Estimates from a network trained on simulations for materials that may not exist (not first-principles results)

| formula | space group | system | method | remark | result |
|---|---|---|---|---|---|
| Ba0.5Ca0.5Hf0.25Ti0.75O3/KNbO3 on PbZr0.5Ti0.5O3(001) | - | - | an ML model of a dielectric-dependent hybrid + SOC | this method failed a lab check | hole barrier from the first layer into the second -0.13 eV |
| orthorhombic Nb6MnRu5 | Immm, orthorhombic | - | ML-r²SCAN | - | formation energy -0.22 eV per atom |
| LiBe2BO4 | Pmn21 | - | ML-r²SCAN | - | shear modulus 138 GPa |
| orthorhombic RbNdMo2O8 | Pbcn, orthorhombic | point defect Mg(Nd) | ML-r²SCAN with HSE06 band edges | further charges may be stable; 4f levels left out | transition level above valence band (0/-1) 1.64 eV |
| tetragonal SrZn2P2(101) | I4/mmm, tetragonal | - | ML-r²SCAN | - | surface energy 0.61 J/m² |
| Imm2 Cu2SnTe3(010) on Fd-3m Ge(110), fit 2 | - | - | ML-r²SCAN+rVV10 | this method failed a lab check | work of separation 1.18 J/m² |
| monoclinic ordered Rb0.5K1.5ZnSn | Pm, monoclinic | - | ML-r²SCAN | - | hole mass 1.31 m_e |
| GaSb0.6875As0.3125/Ga0.125In0.875P heterostructure, (001) orientation, at the in-plane lattice constant of InP | - | - | ML-HSE06 + SOC | this method failed a lab check | electron barrier from the first layer into the second -0.24 eV |
| melt-quenched amorphous yttrium-silicon-nitrogen-hydrogen (21 at.% Y, 47 at.% Si, 11 at.% N and 21 at.% H, 2.396 g/cc) | - | - | ML-r²SCAN+rVV10 | a learned potential made the glass | Young's modulus 104 GPa |
| tetragonal SrRhPdP2(001) | I-4m2, tetragonal | - | an ML model of the study of adsorption in HSE06 (starting from r²SCAN's structures) | - | adsorption energy of CO by HSE06 -0.73 eV |
| orthorhombic Fr2TlF3 | Cmcm, orthorhombic | - | ML-r²SCAN | - | electron effective mass 0.57 electron masses |
| CoAg | P213 | - | ML-r²SCAN | - | estimated band gap 0.00 eV |
| trigonal ZnGa17Bi2N3O25 | P3m1, trigonal | - | ML-r²SCAN+rVV10 | - | bulk modulus 185 GPa |
| Ca(SbF6)F | P-31m | - | ML-r²SCAN | - | static dielectric constant 5.23 |
| SiO2(001) (I-42d)/cubic PbTiO3(100) interface | - | - | ML-r²SCAN+rVV10 | this method failed a lab check | work of separation 2.04 J/m² |
| monoclinic NaCr(CO3)2 | P2, monoclinic | - | ML-r²SCAN+U | - | shear modulus 42.2 GPa |